c-BN(001) covered by Sr by ML-r2SCAN meta-GGA => interface energy 3.11 J/m²
AlN(10-10) covered by ScNiSi by ML-r2SCAN meta-GGA => interface energy 1.83 J/m²
InGaAs2(110) covered by Hf2Ni by ML-r2SCAN meta-GGA => interface energy -0.06 J/m²
ZnO(0001) covered by TiIr by ML-r2SCAN meta-GGA => interface energy -3.00 J/m²
ZnO(10-10) covered by ZrGe2 by ML-r2SCAN meta-GGA => interface energy -1.46 J/m²
W on Ge(110) by ML-r2SCAN meta-GGA => interface energy 1.83 J/m²
AlSb(001) covered by VZn3 by ML-r2SCAN meta-GGA => interface energy 0.92 J/m²
GaN(0001) covered by YZn3 by ML-r2SCAN meta-GGA => interface energy 0.81 J/m²
AlN(10-10) covered by Mo2C by ML-r2SCAN meta-GGA => interface energy 2.85 J/m²
AuGa on InGaP2(110) by ML-r2SCAN meta-GGA => interface energy 0.64 J/m²
Zr3Ga2 on AlN(000-1) by ML-r2SCAN meta-GGA => interface energy 1.80 J/m²
GaN(000-1) covered by MoPt2Si3 by ML-r2SCAN meta-GGA => interface energy 1.18 J/m²
3C-SiC(100) covered by TaSn2 by ML-r2SCAN meta-GGA => interface energy 2.08 J/m²
InGaP2(110) covered by PdCu3 by ML-r2SCAN meta-GGA => interface energy 0.55 J/m²
AlN(10-10) covered by La4Rh3 by ML-r2SCAN meta-GGA => interface energy 1.39 J/m²
AuIn2 on ZnTe(001) by ML-r2SCAN meta-GGA => interface energy 0.53 J/m²
4H-SiC(000-1) covered by ScIn3 by ML-r2SCAN meta-GGA => interface energy 1.30 J/m²
α-Ga2O3(0001) covered by HfGa2 by ML-r2SCAN meta-GGA => interface energy -1.16 J/m²
TiAl2 on CdS(0001) by ML-r2SCAN meta-GGA => interface energy 0.17 J/m²
Pd5In3 on CdS(0001) by ML-r2SCAN meta-GGA => interface energy 0.76 J/m²
GaN(000-1) covered by VIr by ML-r2SCAN meta-GGA => interface energy 1.06 J/m²
ZnS(110) covered by ScNi by ML-r2SCAN meta-GGA => interface energy -1.17 J/m²
NiAl on β-Ga2O3(100) by ML-r2SCAN meta-GGA => interface energy -1.62 J/m²
Cr3Ge on InAs(110) by ML-r2SCAN meta-GGA => interface energy 1.67 J/m²
GaN(000-1) covered by LaIr2 by ML-r2SCAN meta-GGA => interface energy 1.24 J/m²
Mo3Ge on AlSb(001) by ML-r2SCAN meta-GGA => interface energy 1.42 J/m²
β-Ga2O3(001) covered by Hf2Si by ML-r2SCAN meta-GGA => interface energy -2.60 J/m²
Ge(111) covered by LaPd3 by ML-r2SCAN meta-GGA => interface energy -0.08 J/m²
AlN(000-1) covered by Co by ML-r2SCAN meta-GGA => interface energy 3.29 J/m²
IrSn2 on GaN(10-10) by ML-r2SCAN meta-GGA => interface energy 1.72 J/m²
Y3Si5 on ZnSe(110) by ML-r2SCAN meta-GGA => interface energy -0.56 J/m²
ZrGe2 on AlSb(001) by ML-r2SCAN meta-GGA => interface energy 0.59 J/m²